Rough figures, taken from calculations and perturbed at random.

If you need the association energy for F_O^{•} + v_Al′′ → (F_O–v_Al)′ (energy released on pairing) for a F–vacancy defect pair (F_O–v_Al) in theta-Al2O3 (C2/m), approximate DFT-r2SCAN gives about 2.29 eV.
The entry for Si in Ir at 550 K records the approximate DFT-r2SCAN Gibbs free energy of grain boundary segregation as about -0.88 eV.
Method: approximate DFT-r2SCAN; property: E(solute at interface) − E(solute in bulk In0.5Al0.5P); structure: substitutional Fe on the Al, Ga or In site at the In0.5Al0.5P/In0.5Ga0.5P(001) heterointerface (impurity sheet density 1.55×10¹⁴ cm⁻²); value: -0.13 eV.
The approximate DFT-r2SCAN metastable (2-/1-) charge transition level above the VBM for an Y–Y defect pair (Y_Hf–Y_Hf) in HfZrO4 (Pc, alloy with ordered site occupancy) is about 0.19 eV.
Approximate DFT-r2SCAN | the AlAs/GaAs(001) heterostructure with an interfacial As atom replaced by P (impurity sheet density 1.56×10¹⁴ cm⁻²) | energy at the As site in the seventh atomic layer of GaAs relative to the main interface site | about 0.08 eV
With exchange and correlation described by approximate HSE06+SOC, the barrier height for holes going from the first layer to the second layer for InAs/InxGa1−xSb (x = 0.3125) on a (110) AlAs0.0625Sb0.9375 substrate is -0.6 eV.
For Pb substituting for Ge or Si at the interface of Ge grown on Si0.25Ge0.75(001) (impurity sheet density 0.79×10¹⁴ cm⁻²) (remark: the alloy is an ordered stand-in), approximate DFT-r2SCAN gives the band offset shift (Ge − Si0.25Ge0.75) as about 0.02 eV.
In the approximate HSE06+SOC description of Si/Si0.875Ge0.125 on Si0.75Ge0.25(001), the barrier height for electrons going from the first layer to the second layer is about 0.10 eV.
